Neural-network predictions for materials that may not exist (not first-principles results)

Compound; Space group; Case; Method; Remark; Result
MgS; F-43m; Mg migration by the vacancy mechanism, charge: 2, path: the easiest; ML-r2SCAN on a learned potential's paths; -; migration barrier 0.84 eV
amorphous Ge42K37Si16Sb5 oxide; -; -; ML-r2SCAN+rVV10; a learned potential made the glass; Young's modulus 37.4 GPa
rhodium gadolinium carbide RhGdC4; Cmmm, #65; (130) surface plane; an ML model of the study of adsorption in HSE06+D4 (starting from r2SCAN+rVV10's structures); -; adsorption energy of CO by HSE06+D4 -1.30 eV
Li8Na8Pb15IrCl48; P1, #1; -; ML-r2SCAN+rVV10; -; bulk modulus 23.4 GPa
Ba7Pt(RuO3)6; R-3, #148; -; ML-r2SCAN; -; electronic permittivity 9.2
gallium hafnium fluoride GaHfF7; P2_1, #4; -; ML-r2SCAN+rVV10; -; predicted band gap 7.06 eV
rubidium lead sulfide Rb4Pb3S14; C2/c, #15; (100) surface plane; ML-r2SCAN+rVV10; -; surface energy 0.26 J/m2
GeGa3; P4_2/mnm, #136; Ga_Ge–Ge_Ga double antisite, charge: 0; ML-r2SCAN; -; energy to exchange two nearby atoms 0.35 eV
Nb3Ga2/GaSb(001) Schottky junction; -; -; ML-r2SCAN; -; interface energy 1.08 J/m²
Ni(111)/C54-structured TiSi2(001); -; -; ML-r2SCAN+rVV10; this method failed a lab check; work of separation 4.45 J/m²
1L-Bi2Se3/As(01-12); -; -; ML-r2SCAN+rVV10 with HSE06 band edges; this method failed a lab check; electron barrier -0.67 eV
calcium magnesium cadmium phosphide CaMgCdP2; P3m1, #156; (10-10) surface plane; ML-r2SCAN; -; ionization energy 3.95 eV
TlCuZnSiTe4; I-4, #82; Mg_{Cu} defect, growth conditions giving the lowest defect formation energy; ML-r2SCAN+rVV10 with HSE06 band edges; further charges may be stable; formation energy with Fermi level in mid gap 0.71 eV
Ag4TeO4; P42/n; (111) surface, from the bulk band edges; ML-r2SCAN; -; ionization energy 5.42 eV
CuAsS3; C2/m, #12; -; ML-r2SCAN+rVV10; -; predicted band gap 0.00 eV
iron-cobalt-boron amorphous alloy (46 at.% Fe, 17 at.% Co and 37 at.% B); -; -; ML-r2SCAN; a learned potential made the glass; formation energy -0.04 eV/atom
monolayer ZrNCl on Ru(0001); -; -; ML-r2SCAN+rVV10 with HSE06 band edges; this method failed a lab check; electron barrier 0.10 eV
CdAgAl2; I4mm; (110) surface; ML-r2SCAN; -; surface energy 0.67 J/m2
platinum copper germanide Pt4Cu3Ge; I4/mmm, #139; (110) surface plane; ML-r2SCAN; -; work function 4.95 eV
amorphous Sc79Zr21 oxide; -; -; ML-r2SCAN+rVV10; a learned potential made the glass; Young's modulus 140 GPa
calcium hafnium oxide Ca9Hf7O24; P-1, #2; -; ML-r2SCAN; -; bulk modulus 154 GPa
europium silver silicide EuAg2Si2; P4/mmm, #123; -; ML-r2SCAN; -; plasma frequency 4.07 eV
F-43m BeS(110) on I4/mmm XeF2(110), fit 3; -; -; ML-r2SCAN+rVV10 with HSE06 band edges; -; valence offset (film less substrate) 1.07 eV
Li(110) [Im-3m]/Ga4GeO8(201) [C2/m] contact; -; -; ML-r2SCAN+rVV10 with HSE06 band edges; this method failed a lab check; electron barrier 0.06 eV
Mo3Ga(110) [Pm-3n]/Ba2OTe(001) [P4/nmm] contact, coincidence cell 2; -; -; ML-r2SCAN+rVV10 with HSE06 band edges; this method failed a lab check; electron barrier 0.12 eV
a-Y-Si-La-O (cation ratio Y:Si:La = 43:30:27); -; -; an ML model of a learned potential; -; density 4.83 g/cm³
HfFeCoIn intermetallic; F-43m, #216; -; ML-HSE06; -; predicted band gap 0.00 eV
a-Ti-Si-Al-O (cation ratio Ti:Si:Al = 38:37:25); -; -; ML-r2SCAN; a learned potential made the glass; formation energy -3.00 eV/atom
La2ZnCu2MoO8; Pmn2_1, #31; -; ML-r2SCAN+U; -; hole mass 5.9 m_e
copper nickel oxide Cu2NiO3; Pmmn, #59; calculated at 300 K; ML-r2SCAN; -; isotopically pure lattice thermal conductivity 18.8 W/(m K)
a-Al29.6Zr6.7Ca6.7Si1.8O29.2N25.9; -; -; ML-r2SCAN+rVV10; a learned potential made the glass; density 3.47 g/cm³
InGaAs (In fraction 0.625)/Hg0.5Zn0.25Cd0.25S0.1875Se0.8125 grown on InP(001); -; -; ML-HSE06 + spin-orbit coupling; this method failed a lab check; hole barrier from the first layer into the second 0.47 eV